Provenance: each value below was estimated by a machine-learned model emulating the named method, and none was calculated or measured. Some random noise has been added.

We consider a complex of the F_i defect and a vacant Si site at nearest-neighbour separation in zircon, ZrSiO4, for which the ML-HSE06 pair dissociation energy (energy needed to split the neutral pair into isolated neutral defects) is 4.22 eV.
The short answer is that the ML-HSE06 pair binding energy (neutral charge states, negative if unbound) for the Br_As substitutional defect in the first coordination shell of a single Zn atom replacing Ga in InGaAs2 (P-4m2) is about 2.0 eV.
In ML-HSE06, the neutral complex binding energy associated with the first-neighbour pair formed by a single Sb atom replacing Se and an adsorbed Li atom in monolayer MoSe2 is 1.17 eV.
The ML-HSE06 pairing energy (isolated neutral defects minus neutral pair, positive if bound) for a defect pair in GaP (F-43m) with Ti at an interstitial site next to the P monovacancy is 2.8 eV.
Estimated pair binding energy for an extra Cu atom between lattice sites next to an extra Al atom between lattice sites in InP (remark: all defects neutral) (ML-HSE06): 0.56 eV.
The ML-HSE06 number for the binding energy (cost of moving the two defects far apart, all species neutral) of an extra Ag atom between lattice sites next to substitutional W on the Ti site in SrTiO3 is 2.03 eV.
If ML-HSE06 is used for a single Co interstitial directly beside P occupying one O site in GeO2 (P42/mnm), the resulting neutral complex binding energy is about 2.8 eV.
The pairwise binding energy for the Nb adatom as a nearest neighbour of Ru on the W sublattice in monolayer WSe2 (remark: all defects neutral), according to ML-HSE06, is about 2.9 eV.
